Crystal & Space group & Functional & Remark & Predicted energy band gap [eV] \\
\hline
Ir2Sb & Pnma & ML-HSE06 & - & 0.00 \\
C28H36O2S4Ge2 & P-1 & ML-HSE06 & - & 3.67 \\
Ag3Ni2PtO6 & C2/m & ML-HSE06 & - & 0.00 \\
CaCd2ZnO4 & Imma & ML-G0W0 with spin-orbit coupling & - & 2.19 \\
HfZr2Al4Sb2 & C2 & ML-HSE06 & - & 0.00 \\
Si2GeSb3I3 & C2/m & ML-HSE06 & - & 1.10 \\
AlAsSeS3 & P1 & ML-HSE06 & - & 2.29 \\
Ca5Al2As6 & C2 & ML-HSE06 & - & 1.23 \\
CoPt3Se4S4 & C2/m & ML-HSE06 & - & 0.03 \\
Bi3ScS6 & P2_1/m & ML-HSE06 with spin-orbit coupling & - & 1.38 \\
antifluorite beryllium carbide & - & ML-QSGW & - & 2.58 \\
ScFe2SiC & Cmcm & ML-HSE06 & - & 0.00 \\
KLiCeBr6 & P-31c & ML-HSE06 & - & 2.61 \\
Ba2TbInSe3S2 & P-62c & ML-HSE06 & 4f levels left out & 2.36 \\
Sr2V2Cr2GeO12 & I-42d & ML-HSE06 & - & 3.79 \\
Ba4LuYGa2O10 & P-1 & ML-DD-r2SCANH with spin-orbit coupling & - & 6.36 \\
C6H10N3O6PZn & P-1 & ML-HSE06 & - & 4.78 \\
AgBiS2 & R-3 & ML-HSE06 & - & 1.54 \\
Cs3YScF9 & Cmcm & ML-HSE06 & - & 8.70 \\
Mg4CoTh5Ti5TaO28 & P1 & ML-HSE06 & - & 3.83 \\
C8H11NO3S2 & P-1 & ML-HSE06 & - & 3.73 \\
Co5Te7Se & R3 & ML-HSE06 & - & 0.00 \\
Os2PoTe3 & R-3 & ML-HSE06 & - & 0.37 \\
LaZrSbO6 & P312 & ML-PBE0 & - & 5.99 \\
Ca2TaN3 & Cc & ML-QSGW & - & 4.31 \\
Ca3GeSe2S2 & P21 & ML-G0W0 with spin-orbit coupling & - & 1.91 \\
Ba2RhTaO6 & Fm-3m & ML-evGW0 & - & 3.10 \\
Cs2PdTiBr6 & P2_1/c & ML-HSE06 & - & 1.95 \\
Sr(IO3)2 & P21/c & ML-HSE06 & - & 5.20 \\
Eu4Si3Ag2Se11 & P2_1 & ML-HSE06 & - & 2.06 \\
LaTaSe4 & I4_1/a & ML-HSE06 & - & 1.73 \\
ScTi5Al2H2N9 & I4/mmm & ML-HSE06 & - & 0.17 \\